Estimated by a model fitted to DFT

## monoclinic HfO2 (P2_1/c), Si replacing Hf complexed with Sc replacing Hf
ML-predicted hybrid DFT (HSE06) results
binding energy (positive if they attract) (Fermi level at the conduction band's bottom): -0.19 eV

## 4H-SiC, Ni in an interstitial position complexed with Mn in an interstitial position
estimated hybrid DFT (HSE06) results
binding energy (positive if they attract) (Mn_i(+2) + Ni_i(+1) → Mn_i–Ni_i(+3)): -0.06 eV